* FeCr3Sr2B2O11 (P6_3mc): ML-r2SCAN+U and HSE06 static permittivity 13